Surrogate-model predictions

SiC, mobile interstitial Zr with charge +1, 4H
functional: ML-HSE06
migration barrier: 2.31 eV

wurtzite GaN, Fe on Ga's site next to Mo on Ga's site
functional: estimated HSE06
energy gain upon Fe_Ga(-1) + Mo_Ga(0) → Fe_Ga–Mo_Ga(-1): 0.29 eV